Crystal & Space group & Case & Theory & Remark & Result \\
\hline
Ag25Zn4Al6Mg3Ba2 & Pmma, orthorhombic & - & ML-DFT-r2SCAN & - & bulk modulus 80 GPa \\
amorphous Fe51Ba34Hf15 oxide & - & - & ML-DFT-r2SCAN & a learned potential made the glass & static dielectric constant 14.0 \\
non-crystalline Al0.46Si0.42Hf0.12OxNy (N/(N+O) = 0.43) & - & - & ML-r2SCAN+rVV10 & a learned potential made the glass & formation energy -2.29 eV/atom \\
monolayer ZrSe2 on As(0001) & - & - & ML-r2SCAN+rVV10 & - & unrelaxed work of separation 0.30 J/m² \\
β-Ga2O3/β-Al1.25Ga0.75O3 heterojunction, coherently strained to (−201)-oriented β-Ga2O3 & - & - & an ML model of a dielectric-dependent hybrid + spin-orbit coupling & this method failed a lab check & electron barrier from the first layer into the second 1.03 eV \\
Pb3O4 & P-42_1c, tetragonal & interstitial Pb (Pb_i) diffusion, ion charge: 2, path: the easiest & ML-r2SCAN on a learned potential's paths & - & migration barrier 0.36 eV \\
Be6TaTi4 & Amm2, orthorhombic & - & ML-DFT-r2SCAN & - & predicted band gap 0.00 eV \\
GeAs2O4 & P21/c & - & ML-DFT-r2SCAN & - & electronic permittivity 3.79 \\